Formula & Symmetry & Case & Method & Remark & Trap level E$_{t}$ − E$_{v}$ (0/-) [eV] \\
\hline
ZnGeO$_{3}$ & R3c & substitutional As impurity at the Ge site & ML-r²SCAN with HSE06 band edges & further charges may be stable & 3.51 \\